Estimated by a model fitted to DFT

{"formula": "m-HfO₂", "case": "P_O–Liᵢ pair", "xc": "estimated DFT-HSE06", "binding energy (positive if they attract) (P_O(+3) + Li_i(+1) → P_O–Li_i(+4)) [eV]": -0.23}